# Learned estimates of DFT results for real and hypothetical materials (not first-principles results)

When dilute-limit Zn incorporation in Rh is calculated with ML-r²SCAN, the ΔH_sol (elemental solute reference) is -0.59 eV.